# Estimates from a network trained on simulations for known or invented materials (not first-principles results)

Y3Co in Cmcm by ML-r²SCAN -> ratio of bulk modulus to shear modulus 2.06
copper gallium aluminum selenide CuGa$_4$AlSe$_8$ in No. 111 by ML-r2SCAN+rVV10 -> ratio of bulk modulus to shear modulus 1.74
Hf6Sn2Ge in P-62m by ML-r²SCAN -> ratio of bulk modulus to shear modulus 1.88
KS$_{6}$Ti$_{3}$ in P$\bar{3}$m1 by ML-r2SCAN+rVV10 -> ratio of bulk modulus to shear modulus 1.57
MgSc$_5$V$_4$Ag$_8$ intermetallic in No. 123 by ML-r²SCAN -> ratio of bulk modulus to shear modulus 2.44
La3Pd3Se4 in I-43d by ML-r2SCAN+rVV10 -> ratio of bulk modulus to shear modulus 3.57
barium hafnium tungsten nitride Ba$_3$Hf$_3$WN$_8$ in No. 166 by ML-r²SCAN -> ratio of bulk modulus to shear modulus 1.73
C$_{10}$H$_{12}$Br$_{10}$Se$_8$ in No. 2 by ML-r2SCAN+rVV10 -> ratio of bulk modulus to shear modulus 2.15